Calculated results with some random noise added

approximate HSE06 gives Mg on Hf's site next to S on O's site in monoclinic HfO2 (P21/c) (remark: Mg_Hf–S_O(+6) may not be converged; Mg_Hf–S_O(+4) may not be converged) a +6/+4 thermodynamic level (from VBM) of 0.69 eV.
approximate HSE06 gives Si at a site normally held by Al with substitutional Ti on the Al site as its nearest neighbour in wurtzite AlN a +2/+1 level, VBM-referenced of 2.86 eV.
approximate HSE06 predicts that a vacant N site immediately neighbouring Ge on the Si sublattice in beta-Si3N4 (P63/m) has a thermodynamic +3/+1 level above the valence band of -0.11 eV.
approximate HSE06 predicts that the C_Al-Mg_Al complex in α-Al2O3 (remark: C_Al–Mg_Al(-4) has rearranged away from the named sites; the host may rearrange around C_Al–Mg_Al(-4); C_Al–Mg_Al(-4) may not be converged; C_Al–Mg_Al(-5) has rearranged away from the named sites; the host may rearrange around C_Al–Mg_Al(-5); some electrons of C_Al–Mg_Al(-5) may be the host's own; C_Al–Mg_Al(-5) may not be converged) has a thermodynamic -4/-5 level above the valence band of 7.96 eV.
approximate HSE06 predicts that Li on the Be site beside a F_O substitution in wurtzite BeO has a location of ε(0/-2) above the valence band edge of 8.58 eV.